Properties predicted by machine learning for materials that may not exist (not simulated directly).

MnCrP2S7 (P2_1), (001)-oriented surface, from the bulk band edges
functional: ML-hybrid DFT (HSE06)
ionization energy: 6.68 eV

GeB2O3F2 (P31m), (10-10)-oriented surface, from the bulk band edges
functional: ML-hybrid DFT (HSE06)
ionization energy: 7.64 eV

Li2MgSiSe4 (Pmn2_1), (120)-oriented surface, from the bulk band edges
functional: ML-hybrid DFT (HSE06)
ionization energy: 6.31 eV

Cu2Mg3(PO4)3 (C2/c), (110) surface, from the bulk band edges
functional: ML-DFT (r2SCAN)
ionization energy: 5.69 eV

Y3ScSe2SN2 (P-42_1c), (100)-oriented surface, from the bulk band edges
functional: ML-DFT (r2SCAN)
ionization energy: 4.37 eV

CdS (F-43m), (110)-oriented surface, from the bulk band edges
functional: ML-hybrid DFT (HSE06)
ionization energy: 6.66 eV

C8BrN4O2Cs (P21/c), (100) surface, from the bulk band edges
functional: ML-r2SCAN+rVV10
ionization energy: 5.98 eV

Cs4Cd2GaVSe8 (C2), (30-1)-oriented surface, from the bulk band edges
functional: ML-DFT (r2SCAN)
ionization energy: 4.64 eV

Ba(SeCN)2 (C2/c), (11-1) surface, from the bulk band edges
functional: ML-hybrid DFT (HSE06)
ionization energy: 6.88 eV

LiZnPO4·H2O (Pna2_1), (010)-oriented surface, from the bulk band edges
functional: ML-DFT (r2SCAN)
ionization energy: 7.37 eV

Ba5Bi2O2 (Ima2), (211)-oriented surface, from the bulk band edges
functional: ML-r2SCAN+rVV10
ionization energy: 2.53 eV

YSbO4 (I4_1/a), (001)-oriented surface, from the bulk band edges
functional: ML-DFT (r2SCAN)
ionization energy: 7.75 eV